Within ML-HSE06+D3, biphenyl (C12H10) is found to have an estimated E_g of 3.9 eV.
FLi10N3 (space group P-6m2) was studied in ML-HSE, where its estimated E_g equals 2.4 eV.
CuNaTe (space group F-43m) was studied in ML-HSE, where its estimated E_g equals 1.5 eV.
Within ML-HSE, Tl4PBr6 (space group Pbam) is found to have an estimated E_g of 1.6 eV.
LiCrGeO4 (space group P4322) was studied in ML-HSE, where its estimated E_g equals 5.0 eV.
Within ML-HSEsol, Ge2In4Na2P12Sr5 (space group Fddd) is found to have an estimated E_g of 1.2 eV.
Within ML-HSE, F6Fr2GaNa (space group P-3m1) is found to have an estimated E_g of 8.2 eV.
KO4TlU (space group I4mm) was studied in ML-HSE, where its estimated E_g equals 3.6 eV.
Cr2O8TaZr (space group Cmmm) was studied in ML-HSE, where its estimated E_g equals 0.0 eV.
Within ML-HSE, Cu6NbSe2TbTe6 (space group R3m) (remark: 4f levels left out) is found to have an estimated E_g of 1.4 eV.
BaF7GeIn (space group Cmcm) was studied in ML-HSE, where its estimated E_g equals 4.8 eV.
Ac5Ge2La5S10 (space group I4/m) was studied in ML-HSE, where its estimated E_g equals 0.0 eV.